Machine-learning estimates for real and hypothetical materials.

With ML-r2SCAN+rVV10 with HSE06 band edges, we obtain for Ni(111) on PbF2(111) (fluorite structure) a barrier height Φ<sub>Bn</sub> of 2.38 eV.
Calculations on the Ag(111)/BaO-terminated BaZrO<sub>3</sub>(001) interface with ML-r2SCAN+rVV10 with HSE06 band edges yield a barrier height Φ<sub>Bn</sub> of 2.46 eV.
With ML-r2SCAN+rVV10 with HSE06 band edges, we obtain for the Fe(110)/NaF(001) interface a barrier height Φ<sub>Bn</sub> of 3.39 eV.
With ML-r2SCAN+rVV10 with HSE06 band edges, we obtain for the Rh(001)/Li<sub>2</sub>SiO<sub>3</sub>(100) interface a barrier height Φ<sub>Bn</sub> of 3.35 eV.
With ML-r2SCAN+rVV10 with HSE06 band edges, we obtain for In(101) on SrO(110) (rock salt structure) a barrier height Φ<sub>Bn</sub> of 1.22 eV.
Calculations on Tl(0001) on GaPO4(01−12) (berlinite structure) with ML-r2SCAN+rVV10 with HSE06 band edges yield a barrier height Φ<sub>Bn</sub> of 2.37 eV.
With ML-r2SCAN+rVV10 with HSE06 band edges, we obtain for the Ag(111)/LaOBr(001) interface a barrier height Φ<sub>Bn</sub> of 1.36 eV.
With ML-r2SCAN+rVV10 with HSE06 band edges, we obtain for the Ni(111)/MgTiO<sub>3</sub>(10−14) interface a barrier height Φ<sub>Bn</sub> of 1.27 eV.